1. orthorhombic ScPd2Si(111) surface [Pnma]: ML-r2SCAN meta-GGA vacuum work function 4.1 eV
2. rhombohedral Mg2Al2Si2O8Te(10-10) surface [R-3]: ML-r2SCAN meta-GGA ionisation energy 5.7 eV
3. triclinic Ag10Si4O13 [P-1], Al dopant on a Si site: ML-HSE06 hybrid DFT (remark: further charges may be stable) (0/-1) acceptor level above the valence band 0.5 eV
4. cubic CaO [Fm-3m], Li at an interstitial site: an ML model of the study of a defect (r2SCAN, against HSE06's band edges, with one trapped carrier's self-interaction removed) (remark: further charges may be stable) defect formation energy at mid-gap under the most favorable growth conditions 0.6 eV
5. Dy8Sb3As3Se2 [Amm2], neutral Dy vacancy, Dy-rich: ML-r2SCAN meta-GGA defect formation enthalpy ΔH_f 2.3 eV
6. Mg4IrScGe2 [P-6m2]: ML-r2SCAN meta-GGA estimated band gap E_g 0.0 eV
7. orthorhombic CsCu5S3: ML-HSE06 hybrid DFT estimated band gap E_g 1.1 eV
8. a-Bi–Ca–O (33.7 at.% Bi, 7.9 at.% Ca and 58.4 at.% O): ML-r2SCAN+rVV10 (remark: a learned potential made the glass) Young's modulus of elasticity 41 GPa
9. tetragonal Au2S [P43212], missing S atom: ML-HSE06 hybrid DFT (remark: further charges may be stable) (0/-1) acceptor level above the valence band 1.5 eV
10. orthorhombic CaRh2Ge2 [Pmm2]: ML-r2SCAN meta-GGA intraband plasma frequency 3.9 eV
11. orthorhombic CaY2O4 [Pnma], Ca–Y antisite pair, charge: 0: ML-r2SCAN meta-GGA defect formation energy E_form of a closely spaced antisite pair 0.8 eV
12. P21/c Ca3WO6(10-1) on P21/m Zn3Mo2O9(001): ML-r2SCAN+rVV10 (remark: this method failed a lab check) work of separation 1.4 J/m²
13. hexagonal Ac5Pb3Al(10-10) surface [P63/mcm]: ML-r2SCAN meta-GGA E_surf 0.7 J/m²
14. GaAs0.375Sb0.625/Al0.3125Ga0.6875Sb on GaSb(001): ML-HSE06+SOC (remark: this method failed a lab check) valence-band offset (GaAs0.375Sb0.625 minus Al0.3125Ga0.6875Sb) 0.1 eV
15. Zr [P63/mmc], dilute O solute: ML-r2SCAN meta-GGA solution enthalpy referenced to the pure solute element -3.6 eV
16. monoclinic Mg2Ge3O8(100) surface [C2/m], from the bulk band edges: ML-r2SCAN meta-GGA ionisation energy 5.6 eV
17. a-Al–Mg–Si–P–O (32.52 at.% Al, 6.1 at.% Mg, 1.22 at.% Si, 0.81 at.% P and 59.35 at.% O): ML-r2SCAN with HSE06's shift (remark: a learned potential made the glass; this method failed a lab check) estimated optical gap E_opt from Tauc extrapolation 5.4 eV
18. tetragonal Ba3NdRu2O9 [I4/mcm]: ML-r2SCAN meta-GGA bulk modulus K 135 GPa
19. orthorhombic CuV2S5 [Pca21]: ML-r2SCAN+rVV10 formation energy from the elements -0.8 eV atom⁻¹
20. interface between a-Al0.7Zr0.3O1.2N0.3 and GaN: ML-r2SCAN with hybrid band edges (remark: a learned potential made the glass; this method failed a lab check) conduction-edge offset (Al0.7Zr0.3O1.2N0.3 relative to GaN) 1.7 eV
21. monoclinic ordered YAgTe1.2Se0.8(20-1) surface [Cm]: ML-r2SCAN meta-GGA E_surf 0.4 J/m²
22. rhombohedral TiWC(0001) surface [R-3m]: ML-r2SCAN meta-GGA E_surf 2.8 J/m²
23. Ti (0001)/Mg3P2 (110) stack: ML-r2SCAN+rVV10 with HSE06 band edges (remark: this method failed a lab check) Φ_Bn 0.2 eV
24. orthorhombic Rb2MgSb2Te5 [Pnnm]: ML-HSEsol estimated band gap E_g 1.2 eV
25. Ca3V2O8 [R-3m], neutral O vacancy, O-rich: ML-r2SCAN+U defect formation enthalpy ΔH_f 5.2 eV
26. monoclinic Co2HfSnO6 [Pc]: ML-r2SCAN+U formation energy from the elements -2.2 eV atom⁻¹
27. AuSnSe3 [P-1]: ML-r2SCAN+rVV10 formation energy from the elements -0.2 eV atom⁻¹
28. Dy2Zn(SO4)2(WO3)2 [Cc]: ML-r2SCAN meta-GGA (remark: without LO-TO splitting) maximum zone-center phonon frequency (no LO-TO splitting) 1123 cm⁻¹
29. triclinic C10H13ClO5 [P-1]: ML-r2SCAN+rVV10 CBM effective mass 8 m_e
30. monoclinic KNa3Mg3NiF12(001) surface [Pm], from the bulk band edges: ML-HSE06 hybrid DFT ionisation energy 7.5 eV
31. orthorhombic CaHo2S4 [Pnma], As dopant on a S site, growth conditions giving the lowest defect formation energy: ML-r2SCAN with HSE06 band edges (remark: further charges may be stable) formation energy with the Fermi level at midgap 1.3 eV
32. a-La–Al–Si–O (33.3 at.% La, 4.8 at.% Al, 1.6 at.% Si and 60.3 at.% O): an ML model of a learned potential ρ 5.6 g cm⁻³